Estimates for ideal, clean interfaces

When Pnnm Pd2B(010) on Fm-3m SrS(100) is calculated with estimated r²SCAN+rVV10 (remark: this method failed a lab check: work of separation), the work of separation is 1.07 J/m².
When Th (110) on a Ca2GeO4 (100) substrate is calculated with estimated r²SCAN+rVV10 (remark: this method failed a lab check: work of separation), the work of separation is 1.42 J/m².
We ran estimated r²SCAN+rVV10 on Sr2NI (10-14) on an AlN (11-20) substrate and found that its work of separation is 1.03 J/m².
When Ti9Se2 (100) on a TbZn (100) substrate is calculated with estimated r²SCAN+rVV10, the work of separation is 3.17 J/m².
We ran estimated r²SCAN+rVV10 on the Ca (001)/ZnWO4 (010) interface (remark: this method failed a lab check: a work of adhesion's change between two substrates) and found that its work of separation is 1.88 J/m².
We ran estimated r²SCAN+rVV10 on NiSi2 (110) on a SiS2 (010) substrate (remark: this method failed a lab check: work of separation) and found that its work of separation is 0.24 J/m².
When Fd-3m PrPt2(110) on Fm-3m Ir(110) is calculated with estimated r²SCAN+rVV10, the work of separation is 4.7 J/m².
When the Co (0001)/KCl (001) interface is calculated with estimated r²SCAN+rVV10 (remark: this method failed a lab check: a work of adhesion's change between two substrates), the work of separation is 0.46 J/m².
When TmIn3 (100) on a hexagonal C (0001) substrate is calculated with estimated r²SCAN+rVV10, the work of separation is 0.76 J/m².
When AlSb (111)B on a LaAsTe (001) substrate is calculated with estimated r²SCAN+rVV10, the work of separation is 1.25 J/m².
We ran estimated r²SCAN+rVV10 on Ru (0001) on a CaSnF6 (01-12) substrate (remark: this method failed a lab check: work of separation) and found that its work of separation is 0.58 J/m².
When AlAs (100) on an InGaAs2 (001) [zincblende (100)] substrate is calculated with estimated r²SCAN+rVV10, the work of separation is 1.73 J/m².
When I41/amd Sn(100) on I41/amd HfSiO4(100) is calculated with estimated r²SCAN+rVV10 (remark: this method failed a lab check: work of separation), the work of separation is 0.64 J/m².
We ran estimated r²SCAN+rVV10 on RuS2 (100) on an AgCuS (010) substrate and found that its work of separation is 1.17 J/m².
When P6/mmm TaB2(10-12) on F-43m SiC(110) is calculated with estimated r²SCAN+rVV10 (remark: this method failed a lab check: work of separation), the work of separation is 3.5 J/m².
We ran estimated r²SCAN+rVV10 on V (111) on a Sr4P2O (101) substrate (remark: this method failed a lab check: work of separation) and found that its work of separation is 1.83 J/m².